| Compound | Symmetry | Method | Result |
|---|---|---|---|
| V2Al2Ge3 | C2/m | ML-r2SCAN meta-GGA | DOS at EF 0.354 per eV per atom |
| orthorhombic Ti9Se2(010) deposited on cubic cobalt aluminide (111) | - | ML-r2SCAN+rVV10 | contact potential across the interface -0.45 eV |